## Mg2HfPd9 [P4/mmm]
ML-r2SCAN results
reflectivity at the bottom of the spectral dip: 50.3 %

## CuZr2Ge [C2/m]
ML-r2SCAN results
reflectivity at the bottom of the spectral dip: 38.3 %

## HfIrN [P42/mmc]
ML-r2SCAN results
reflectivity at the bottom of the spectral dip: 36.1 %

## SnPdPtAg [F-43m]
ML-r2SCAN results
reflectivity at the bottom of the spectral dip: 33.4 %

## Hf2Sc3Al5InCo [P31m]
ML-r2SCAN results
reflectivity at the bottom of the spectral dip: 47.1 %

## PdAg2Zn3 [Cmmm]
ML-r2SCAN results
reflectivity at the bottom of the spectral dip: 31.7 %

## Hf2TiC3 [P-3m1]
ML-r2SCAN results
reflectivity at the bottom of the spectral dip: 39.7 %

## OAgB [Cmcm]
ML-r2SCAN results
reflectivity at the bottom of the spectral dip: 22.9 %